Surrogate-model predictions for possibly hypothetical materials (not first-principles results).

ML-r²SCAN run on amorphous Si41Al32Y22Ca5 oxide (remark: a learned potential made the glass) finished: static dielectric constant = 8.5
ML-r²SCAN run on melt-quenched amorphous (Al₂O₃)₀.₆₁(Ta₂O₅)₀.₃₉ (remark: a learned potential made the glass) finished: static dielectric constant = 11.8
ML-r²SCAN run on melt-quenched amorphous Cr₁₂Si₆₅H₂₃ (at.%, density 1.937 g/cm³) (remark: a learned potential made the glass) finished: static dielectric constant = 13.1
ML-r²SCAN run on amorphous Bi36Sr34Te20Al10 oxide (remark: a learned potential made the glass) finished: static dielectric constant = 15.4
ML-r²SCAN run on melt-quenched amorphous Hf₀.₅₄Si₀.₂₅Zr₀.₂₁O₁.₈₂₅N₀.₁₁₇ (remark: a learned potential made the glass) finished: static dielectric constant = 15.6
ML-r²SCAN run on melt-quenched amorphous (TeO₂)₀.₆₇(HfO₂)₀.₃₃ (remark: a learned potential made the glass) finished: static dielectric constant = 17.3
ML-r²SCAN run on amorphous In49Sn42B9 oxide (remark: a learned potential made the glass) finished: static dielectric constant = 14.9
ML-r²SCAN run on melt-quenched amorphous (SnO₂)₀.₆₃₃(ZrO₂)₀.₂₅₆(Ga₂O₃)₀.₁₁₁ (remark: a learned potential made the glass) finished: static dielectric constant = 15.5
ML-r²SCAN run on amorphous Nb17Se83 (remark: a learned potential made the glass) finished: static dielectric constant = 11.7
ML-r²SCAN run on melt-quenched amorphous (B₂O₃)₀.₄₉₃(HfO₂)₀.₅₀₇ (remark: a learned potential made the glass) finished: static dielectric constant = 8.1
ML-r²SCAN run on amorphous Al40Cu39Ge17La4 oxide (remark: a learned potential made the glass) finished: static dielectric constant = 10.6
ML-r²SCAN run on melt-quenched amorphous (WO₃)₀.₅₁(SiO₂)₀.₄₉ (remark: a learned potential made the glass) finished: static dielectric constant = 6.59
ML-r²SCAN run on melt-quenched amorphous (SiO₂)₀.₈₀₂(B₂O₃)₀.₁₂(Y₂O₃)₀.₀₇₈ (remark: a learned potential made the glass) finished: static dielectric constant = 5.18
ML-r²SCAN run on melt-quenched amorphous Si₀.₅₇W₀.₄₃O₀.₉₇₂N₀.₉₇₂ (remark: a learned potential made the glass) finished: static dielectric constant = 10.5
ML-r²SCAN run on melt-quenched amorphous Al₀.₈₁Si₀.₁₁Hf₀.₀₈O₁.₄₃₃N₀.₁₀₈ (remark: a learned potential made the glass) finished: static dielectric constant = 9.1
ML-r²SCAN run on melt-quenched amorphous (Ga₂O₃)₀.₅₁₅(ZrO₂)₀.₄₈₅ (remark: a learned potential made the glass) finished: static dielectric constant = 14.8
ML-r²SCAN run on melt-quenched amorphous (In₂O₃)₀.₃₅₁(ZnO)₀.₄₄₆(SnO₂)₀.₂₀₃ (remark: a learned potential made the glass) finished: static dielectric constant = 15.3
ML-r²SCAN run on melt-quenched amorphous (Ta₂O₅)₀.₃₇₉(ZrO₂)₀.₄₆₉(TiO₂)₀.₁₅₂ (remark: a learned potential made the glass) finished: static dielectric constant = 20.9
ML-r²SCAN run on melt-quenched amorphous Al₀.₅B₀.₅O₁.₁₁N₀.₂₆ (remark: a learned potential made the glass) finished: static dielectric constant = 6.57
ML-r²SCAN run on amorphous La63Se37 oxide (remark: a learned potential made the glass) finished: static dielectric constant = 17.3
ML-r²SCAN run on melt-quenched amorphous Si₀.₈₅Al₀.₁B₀.₀₅O₁.₄₂₄N₀.₃₃₄ (remark: a learned potential made the glass) finished: static dielectric constant = 4.77
ML-r²SCAN run on melt-quenched amorphous (Ta₂O₅)₀.₄₉₃(TiO₂)₀.₅₀₇ (remark: a learned potential made the glass) finished: static dielectric constant = 22.0
ML-r²SCAN run on melt-quenched amorphous Sn₀.₆₇B₀.₃₃O₀.₇₅₂N₀.₇₂₂ (remark: a learned potential made the glass) finished: static dielectric constant = 19.2
ML-r²SCAN run on melt-quenched amorphous Ti₀.₇₃P₀.₂₇O₁.₇₄₄N₀.₂₆₁ (remark: a learned potential made the glass) finished: static dielectric constant = 19.5